Output of a DFT surrogate for real and hypothetical materials.

We ran ML-r²SCAN on ZrO₂ with a RuHf metal gate, with 2 O/nm² at the interface (remark: a learned potential made the glass; this method failed a lab check) and found that its Φm,eff is 3.8 eV. When HfO₂ with an AlSi₃ metal gate, with 7 O/nm² at the interface is calculated with ML-r²SCAN (remark: a learned potential made the glass; this method failed a lab check), the Φm,eff is 3.6 eV. We ran ML-r²SCAN on SiO₂ with a crystalline Nb₃Hf metal gate (remark: a learned potential made the glass; this method failed a lab check) and found that its Φm,eff is 3.8 eV. When HfO₂ with a Hf₃Ca metal gate is calculated with ML-r²SCAN (remark: a learned potential made the glass; this method failed a lab check), the Φm,eff is 3.3 eV. When HfO₂ with a LaPt metal gate, with 4.5 O/nm² at the interface is calculated with ML-r²SCAN (remark: a learned potential made the glass; this method failed a lab check), the Φm,eff is 3.6 eV. We ran ML-r²SCAN on ZrO₂ with a NbNi metal gate (remark: a learned potential made the glass; this method failed a lab check) and found that its Φm,eff is 4.0 eV. When HfO₂ with a CoLu metal gate is calculated with ML-r²SCAN (remark: a learned potential made the glass; this method failed a lab check), the Φm,eff is 3.4 eV. We ran ML-r²SCAN on HfO₂ with a Mn metal gate, with 7 O/nm² at the interface (remark: a learned potential made the glass; this method failed a lab check) and found that its Φm,eff is 4.7 eV. We ran ML-r²SCAN on HfO₂ with a crystalline TaZrN₂ metal gate (remark: a learned potential made the glass; this method failed a lab check) and found that its Φm,eff is 4.3 eV. When HfSiO₄ with a crystalline Hf metal gate, with 4.5 O/nm² at the interface is calculated with ML-r²SCAN (remark: a learned potential made the glass; this method failed a lab check), the Φm,eff is 3.9 eV. We ran ML-r²SCAN on HfO₂ with a Ga₃Sr metal gate (remark: a learned potential made the glass; this method failed a lab check) and found that its Φm,eff is 3.3 eV. When Al₂O₃ with a Mo₃Ag metal gate is calculated with ML-r²SCAN (remark: a learned potential made the glass; this method failed a lab check), the Φm,eff is 4.0 eV. When HfO₂ with a RhZn metal gate is calculated with ML-r²SCAN (remark: a learned potential made the glass; this method failed a lab check), the Φm,eff is 4.1 eV. We ran ML-r²SCAN on Sb3Pt on amorphous Al2O3 (remark: a learned potential made the glass; this method failed a lab check) and found that its Φm,eff is 4.7 eV. We ran ML-r²SCAN on SiO₂ with a Mg₃Ru metal gate (remark: a learned potential made the glass; this method failed a lab check) and found that its Φm,eff is 3.3 eV. When Al₂O₃ with a largely disordered AlHf metal gate is calculated with ML-r²SCAN (remark: a learned potential made the glass; this method failed a lab check), the Φm,eff is 3.6 eV. We ran ML-r²SCAN on Al₂O₃ with a Ti₃Si metal gate (remark: a learned potential made the glass; this method failed a lab check) and found that its Φm,eff is 3.7 eV. When ZrO₂ with a largely disordered SrHf metal gate is calculated with ML-r²SCAN (remark: a learned potential made the glass; this method failed a lab check), the Φm,eff is 3.5 eV. When CaMg on amorphous SiO2 is calculated with ML-r²SCAN (remark: a learned potential made the glass; this method failed a lab check), the Φm,eff is 3.0 eV. When HfO₂ with a Fe₃Cu metal gate, with 4.5 O/nm² at the interface is calculated with ML-r²SCAN (remark: a learned potential made the glass; this method failed a lab check), the Φm,eff is 4.7 eV. We ran ML-r²SCAN on HfO₂ with an AlV metal gate (remark: a learned potential made the glass; this method failed a lab check) and found that its Φm,eff is 3.6 eV. When ZrO₂ with a crystalline Ti₃YC₄ metal gate is calculated with ML-r²SCAN (remark: a learned potential made the glass; this method failed a lab check), the Φm,eff is 3.6 eV. When Pd3Sb on amorphous HfO2 with 4.5 O/nm² between them is calculated with ML-r²SCAN (remark: a learned potential made the glass; this method failed a lab check), the Φm,eff is 5.6 eV. We ran ML-r²SCAN on SiO₂ with an Al₃Ta metal gate (remark: a learned potential made the glass; this method failed a lab check) and found that its Φm,eff is 4.0 eV. When largely disordered Ti3W on amorphous ZrO2 is calculated with ML-r²SCAN (remark: a learned potential made the glass; this method failed a lab check), the Φm,eff is 3.6 eV. We ran ML-r²SCAN on HfSiO₄ with a crystalline IrY metal gate (remark: a learned potential made the glass; this method failed a lab check) and found that its Φm,eff is 3.8 eV. When Hf3Ni on amorphous HfO2 with 4.5 O/nm² between them is calculated with ML-r²SCAN (remark: a learned potential made the glass; this method failed a lab check), the Φm,eff is 3.5 eV. We ran ML-r²SCAN on crystalline V3MoN4 on amorphous HfSiO4 with 4.5 O/nm² between them (remark: a learned potential made the glass; this method failed a lab check) and found that its Φm,eff is 5.6 eV. When SiO₂ with a crystalline Ta₃NbC₄ metal gate is calculated with ML-r²SCAN (remark: a learned potential made the glass; this method failed a lab check), the Φm,eff is 4.0 eV. We ran ML-r²SCAN on HfO₂ with a W₃Cd metal gate (remark: a learned potential made the glass; this method failed a lab check) and found that its Φm,eff is 3.8 eV. We ran ML-r²SCAN on SiO₂ with a TcTa metal gate (remark: a learned potential made the glass; this method failed a lab check) and found that its Φm,eff is 4.1 eV. We ran ML-r²SCAN on ZrO₂ with a W₃Ru metal gate, with 2 O/nm² at the interface (remark: a learned potential made the glass; this method failed a lab check) and found that its Φm,eff is 4.2 eV.